## Mg4Co4Sn3Ge (magnesium cobalt tin germanide) [No. 215]
ML-r2SCAN meta-GGA results
formation energy: -0.03 eV/atom